Estimates for ideal, clean interfaces

| formula | functional | work of interfacial separation [J m⁻²] |
|---|---|---|
| Pm-3m ScPt₃(100)/Pm-3m Ba₃SnO(110) | ML-estimated r²SCAN+rVV10 | 1.58 |
| P6₃/mcm Nb₅N₆(0001)/Pm-3m AuZn(100) | ML-estimated r²SCAN+rVV10 | 2.2 |